## SnO2/In2O3-doped ZnO glass (13.5 mol% SnO2 and 4.2 mol% In2O3)
ML-r²SCAN+rVV10 results
remark: a learned potential made the glass
per-atom formation energy: -1.61 eV atom⁻¹

## amorphous Si–La–O–N (34.1 at.% Si, 6 at.% La, 25.1 at.% O and 34.7 at.% N)
ML-r²SCAN+rVV10 results
remark: a learned potential made the glass
per-atom formation energy: -1.94 eV atom⁻¹

## SnO2–Al2O3–In2O3 glass (62.1 mol% SnO2, 23.4 mol% Al2O3, 14.5 mol% In2O3)
ML-r²SCAN+rVV10 results
remark: a learned potential made the glass
per-atom formation energy: -2.20 eV atom⁻¹

## In2O3–Al2O3–TiO2 glass (62.7 mol% In2O3, 19.1 mol% Al2O3, 18.2 mol% TiO2)
ML-r²SCAN+rVV10 results
remark: a learned potential made the glass
per-atom formation energy: -2.25 eV atom⁻¹

## Sn57Ge25Se18 glass
ML-r²SCAN+rVV10 results
remark: a learned potential made the glass
per-atom formation energy: 0.04 eV atom⁻¹

## Si0.84Sr0.16O0.23N1.07 glass
ML-r²SCAN+rVV10 results
remark: a learned potential made the glass
per-atom formation energy: -1.46 eV atom⁻¹

## amorphous Ge17Sb15Te38Se30
ML-r²SCAN+rVV10 results
remark: a learned potential made the glass
per-atom formation energy: -0.06 eV atom⁻¹

## Si43Se42Sb15 glass
ML-r²SCAN+rVV10 results
remark: a learned potential made the glass
per-atom formation energy: -0.14 eV atom⁻¹

## non-crystalline Co71B25Si4
ML-r2SCAN results
remark: a learned potential made the glass
per-atom formation energy: -0.02 eV atom⁻¹

## SiO2–ZnO glass (72 mol% SiO2, 28 mol% ZnO)
ML-r²SCAN+rVV10 results
remark: a learned potential made the glass
per-atom formation energy: -2.65 eV atom⁻¹

## SiO2–Al2O3–MgO glass (70.7 mol% SiO2, 19.8 mol% Al2O3, 9.6 mol% MgO)
ML-r²SCAN+rVV10 results
remark: a learned potential made the glass
per-atom formation energy: -3.02 eV atom⁻¹

## Se76Ge16Ga8 glass
ML-r²SCAN+rVV10 results
remark: a learned potential made the glass
per-atom formation energy: -0.18 eV atom⁻¹

## HfO2–Ta2O5–SiO2 glass (71.6 mol% HfO2, 23.5 mol% Ta2O5, 4.9 mol% SiO2)
ML-r²SCAN+rVV10 results
remark: a learned potential made the glass
per-atom formation energy: -3.42 eV atom⁻¹

## non-crystalline Ni62B27Ta11
ML-r2SCAN results
remark: a learned potential made the glass
per-atom formation energy: -0.20 eV atom⁻¹

## amorphous Al51B19Si19Ca11 oxide
ML-r²SCAN+rVV10 results
remark: a learned potential made the glass
per-atom formation energy: -3.06 eV atom⁻¹

## Cr73H27 glass (2.272 g/cc)
ML-r²SCAN+rVV10 results
remark: a learned potential made the glass
per-atom formation energy: 0.41 eV atom⁻¹